Values estimated by a neural network:

Calculations on a single aluminum impurity atom in Zn (I-43m) with ML-r2SCAN yield a ΔH_sol (elemental solute reference) of 0.03 eV.
With ML-r2SCAN, we obtain for a dilute V solute in Re (P63/mmc) a ΔH_sol (elemental solute reference) of -0.44 eV.
With ML-r2SCAN, we obtain for a dilute Ru solute in Mg (P6/mmm) a ΔH_sol (elemental solute reference) of 0.10 eV.
With ML-r2SCAN, we obtain for a dilute Ti solute in Pd (Fm-3m) a ΔH_sol (elemental solute reference) of -3.23 eV.